Neither calculated nor measured, every value below is a machine-learned model's estimate of what the named method would find. Some random noise has been added.

ML-r²SCAN predicts the dopant segregation energy for a substitutional indium atom at the Pd/Si (100) interface (remark: an idealized interface) to be -1.9 eV.
For a system consisting of the Hf₅Si₃/Ge (111) heterointerface hosting the W_i defect (remark: an idealized interface), the ML-r²SCAN dopant segregation energy is about -4.69 eV.
We consider a carbon interstitial defect paired with a substitutional zirconium atom (C_i–Zr_Si) in diamond cubic Si, for which the ML-HSE binding energy Eb (neutral pair from neutral constituents, positive if bound) is 2.3 eV.
Based on ML-r²SCAN, the interface segregation energy (referenced to the dopant inside the semiconductor, negative if the best interface site attracts it) for the Zr₃In/Si (100) heterointerface hosting a single tin atom replacing Si (remark: an idealized interface) is estimated at -0.2 eV.
The ML-HSE result for the binding energy of the complex for neutral pair from neutral constituents (positive means attraction) of the C<sub>Ge</sub>–Fe<sub>i</sub> complex in α-quartz germanium(IV) oxide is 1.6 eV.
Density functional theory with ML-r²SCAN+rVV10 puts the relaxed work of separation for Al₃Sc (111)/IrO₂ (110) with chlorine at 10.0 atoms per nm² between film and substrate (remark: this method has passed no lab check, and failed one on pairs that react) at 2.59 J m⁻².
The ML-HSE number for the E_b for neutral defects (positive means attraction) of manganese on a lattice site neighboring the chromium interstitial in Si (silicon) is 2.8 eV.
The ML-HSE data give the complex binding energy (neutral pair from neutral constituents, energy released on pairing) for the P-Na pair (P_O–Na_Hf) in tetragonal hafnium silicate (I41/amd, tetragonal) as 5.8 eV.
According to ML-HSE, the binding energy (positive if they attract) (between neutral defects) for Be on Ge's site next to interstitial Ru in diamond-cubic Ge (Fd-3m) equals about 2.07 eV.
For Pt (111) on corundum-structured Al₂O₃ (0001) with a sheet density of 2.6e14 boron atoms per cm² between them (remark: this method failed a lab check: a work of adhesion's change between two substrates), the relaxed separation work (lower of the values for leaving the impurity on the film or on the substrate) at the ML-r²SCAN+rVV10 level of theory is 2.22 J m⁻².
Method: ML-r²SCAN; property: best-site segregation energy (interface minus semiconductor interior); structure: a single carbon atom replacing Si at the interface of Nb₅Si₃ (relaxed from COD 1528784) on SiGe (100) (remark: an idealized interface); value: about -1.92 eV.
Estimated binding energy E_b (> 0 is attractive) for neutral pair from neutral constituents for the Li–Bi complex (LiCu–BiCu) in Cu2O (Pn-3m, No. 224) (ML-HSE): about 1.1 eV.
The ML-r²SCAN data give the segregation energy per dopant atom for interstitial chromium at an interface site in the a-SiO₂/SiGe₃ (001) stack (remark: an idealized interface; a learned potential made the glass) as about -2.0 eV.
For the film-substrate work of separation (including relaxation, with the impurity remaining on the surface where it is more stable) of Ca (111) deposited over a sheet density of 7.2e14 carbon atoms per cm² on Al-ended Ti₂AlC (0001) (remark: this method has passed no lab check, and failed one on pairs that react), ML-r²SCAN+rVV10 yields about 1.51 J m⁻².
This section concerns a single AlS3V defect in Ge (remark: all defects neutral), whose overall binding energy in ML-HSE is 6.5 eV.
The ML-HSE number for the binding energy (neutral defects, > 0 is attractive) of interstitial Ni next to interstitial Zn in zinc-blende GaSb (F-43m) is 1.1 eV.
The ML-r²SCAN functional places the interface segregation energy (referenced to the dopant inside the semiconductor, negative if the best interface site attracts it) for an interstitial niobium atom placed at the VGe₂ (CrSi2 type)-on-SiGe (100) interface (remark: an idealized interface) at about -3.00 eV.
